These calculated values have been blurred a little, so none is exact

approximate hybrid DFT (HSE06) run on HfZrO4 in Pc, C on O's site, an ordered alloy (remark: the host may rearrange around C_O(+4)) finished: transition level ε(4+/3+) measured from the VBM = 2.66 eV
approximate hybrid DFT (HSE06) run on monoclinic HfO2 in P21/c, Mg on Hf's site next to Sc on Hf's site (remark: the host may rearrange around Mg_Hf–Sc_Hf(+2); the host may rearrange around Mg_Hf–Sc_Hf(+1)) finished: transition level ε(2+/+) measured from the VBM = 0.09 eV
approximate hybrid DFT (HSE06) run on baddeleyite (zirconium dioxide), Nb–Cl defect pair (Nb_Zr–Cl_O) finished: transition level ε(4+/2+) measured from the VBM = 1.31 eV
approximate hybrid DFT (HSE06) run on diamond cubic Si in Fd-3m, Te on Si's site next to a vacancy of Si finished: transition level ε(−/2−) measured from the VBM = 1.29 eV
approximate hybrid DFT (HSE06) run on wurtzite AlN in P63mc, S on N's site next to Zr on Al's site finished: transition level ε(+/0) measured from the VBM = 4.37 eV
approximate hybrid DFT (HSE06) run on beta-Ga2O3 in C2/m, Zr on Ga's site next to a vacancy of Ga (remark: Zr_Ga–v_Ga can rearrange into a lower defect) finished: transition level ε(0/2−) measured from the VBM = 1.89 eV
approximate hybrid DFT (HSE06) run on alpha-quartz silicon dioxide in P3221, O–P defect pair (O_i–P_Si) (remark: the host may rearrange around P_Si–O_i(-3); P_Si–O_i(-3) may not be converged; at or just beyond a band edge in HSE06) finished: transition level ε(−/3−) measured from the VBM = 7.51 eV